Surrogate-model predictions for real and hypothetical materials (not calculations)

ML-r2SCAN+rVV10 run on CsCuPaTe3 in Pnma finished: modulus of elasticity in shear = 14.6 GPa
ML-r2SCAN+rVV10 run on monoclinic Na₂MgGe₂Se₆ in Cc, no. 9 finished: mh* = 1.65 m0